{"formula": "Pd2 Sb1 Sr5", "sg": "No. 140", "xc": "ML-DFT-r2SCAN", "E_coh (SOC) [eV per atom]": 3.2}
{"formula": "Ho1 Rb1 S4 Si1", "sg": "No. 19", "xc": "ML-r2SCAN+rVV10", "compressional wave velocity [km/s]": 3.6}
{"formula": "Ag1 Ru5 Sc6", "sg": "No. 71", "xc": "ML-DFT-r2SCAN", "optical absorption per unit volume of a small spherical particle in water between 400 and 700 nm [μm²/μm³]": 16}
{"formula": "Br6 K1 Rb2 Sb1", "sg": "No. 146", "xc": "ML-r2SCAN+rVV10", "estimated Eg^dir (with SOC) [eV]": 3.2}